Estimates for ideal, clean interfaces

{"compound": "NiSi2 (111) deposited on Zr5Ge3 (10-10)", "method": "ML-estimated r2SCAN+rVV10", "work of separation per unit area [J/m²]": 3.4}